ML estimates for known or invented materials:

Task: estimate the ML-r²SCAN result for the InAlAs₂(001)/NiGe interface.
Answer: areal energy density of the interface 1.10 J/m^2

Q: What does an ML model of a dielectric-dependent hybrid+SOC give for the junction between β-Al₁.₂₅In₀.₂₅Ga₀.₅O₃ and β-AlIn₀.₅Ga₀.₅O₃, (010) orientation, at the in-plane lattice constant of β-Al₀.₂₅Ga₁.₇₅O₃ (remark: this method failed a lab check)?
A: The conduction band offset (β-AlIn₀.₅Ga₀.₅O₃ relative to β-Al₁.₂₅In₀.₂₅Ga₀.₅O₃) is -0.75 eV.

Task: estimate the ML-r2SCANh result for a neutral missing oxygen atom in CuBe₂CoO₄ (R3̄m, rhombohedral) (oxygen-rich environment).
Answer: formation energy 5.32 eV

Q: What does ML-r²SCAN give for BaMn₂RuF₁₀ (C2/m, monoclinic)?
A: The formation energy is -2.89 eV per atom.

Task: estimate the ML-r2SCAN with HSE06's shift result for glassy Zr₀.₄₃La₀.₄₃Hf₀.₁₄O₁.₇₈ (remark: a learned potential made the glass; this method failed a lab check).
Answer: predicted optical gap E_opt from Tauc extrapolation 5.23 eV

Task: estimate the ML-r²SCAN result for the (310) surface of Y2CuZn2 (C2/m).
Answer: work function 3.50 eV

Q: What does ML-r2SCAN+rVV10 give for Pm-3m TbZn(100) on Cmmm Ta5B6(010) (remark: this method failed a lab check)?
A: The separation work is 3.99 J/m^2.

Q: What does ML-r²SCAN give for the (111) surface plane of TiGa₇Fe₁₆Hg₈ (Pma2, orthorhombic)?
A: The work function is 4.26 eV.

Q: What does ML-HSE06+SOC give for the junction between In₀.₅₆₂₅Al₀.₀₆₂₅Ga₀.₃₇₅As and Hg₀.₅₆₂₅Zn₀.₄₃₇₅Se, (001) orientation, at the in-plane lattice constant of InP (remark: this method failed a lab check)?
A: The valence band offset (In₀.₅₆₂₅Al₀.₀₆₂₅Ga₀.₃₇₅As relative to Hg₀.₅₆₂₅Zn₀.₄₃₇₅Se) is 0.36 eV.

Q: What does ML-r2SCAN+U give for MgTiNb(PO₄)₃ (Cc, monoclinic)?
A: The modulus of rigidity (G) is 50 GPa.

Q: What does ML-r²SCAN give for Pr₂W₂O₉ (P2₁/c, monoclinic)?
A: The average LTC at 300 K excluding isotope scattering, from r2SCAN Boltzmann transport calculations is 2.08 W/m·K.

Task: estimate the ML-r²SCAN result for the (112̄0) surface plane of ZnNd₄P₄S (R3m, rhombohedral).
Answer: surface energy γ 1.01 J/m^2

Q: What does ML-r²SCAN give for glassy Si₀.₉₂Ba₀.₀₈Ox (remark: a learned potential made the glass)?
A: The εs is 4.84.

Q: What does an ML model of a dielectric-dependent hybrid+SOC give for the junction between β-Ga₂O₃ and β-Al₁.₅Ga₀.₅O₃, (2̄01) orientation, at the in-plane lattice constant of β-Al₀.₇₅Ga₁.₂₅O₃ (remark: this method failed a lab check)?
A: The conduction band offset (β-Al₁.₅Ga₀.₅O₃ relative to β-Ga₂O₃) is 1.26 eV.

Task: estimate the ML-r2SCAN+rVV10 with HSE06 band edges result for an Os(0001) coating on Ca-ended orthorhombic perovskite-structured CaTiO₃(010).
Answer: electron barrier height 1.15 eV

Q: What does ML-r²SCAN give for amorphous HfSiO₄ covered by Sc₃Mn, with 7 interfacial O atoms per nm² (remark: a learned potential made the glass)?
A: The unrelaxed interfacial separation energy per unit area is 2.49 J/m^2.

Q: What does ML-r²SCAN give for AlNiMoO₅ (Cmmm, orthorhombic)?
A: The predicted Eg is 0.37 eV.

Task: estimate the ML-r2SCAN with HSE06 band edges result for iron at the tin position in Zn₂SnSiAs₄ (I4̄, tetragonal) (remark: further charges may be stable).
Answer: (+/0) CTL above the VBM 0.03 eV

Q: What does ML-HSE give for C₆O₁₂Cl₂GeSe₂ (Cmc2₁, orthorhombic)?
A: The high-frequency dielectric constant is 2.68.

Task: estimate the ML model of a dielectric-dependent hybrid+SOC result for Ca0.5Pb0.5HfO3/CaHf0.25Sn0.75O3 on SrTiO3(001) (remark: this method failed a lab check).
Answer: conduction band offset (CaHf₀.₂₅Sn₀.₇₅O₃ relative to Ca₀.₅Pb₀.₅HfO₃) -0.24 eV

Q: What does ML-r²SCAN give for a dilute Ag solute in zirconium (P6₃/mmc, hexagonal)?
A: The impurity solution energy relative to its pure element is 0.29 eV.

Task: estimate the ML-r2SCAN+rVV10 result for Sc₁₀Ge₃Sb₃ (Amm2, orthorhombic).
Answer: formation energy -0.95 eV per atom

Task: estimate the ML-HSE result for GeGa4S7 (Pmn21).
Answer: high-frequency dielectric constant 5.23

Q: What does ML-r²SCAN give for Zr36Au17As18S (P-6m2)?
A: The formation energy is -0.97 eV per atom.